Estimated by a model fitted to DFT

monoclinic HfO2, vacancy of O next to interstitial Cu
functional: surrogate HSE06
remark: shallow levels aren't counted
transition level above valence band (0/-1): 4.93 eV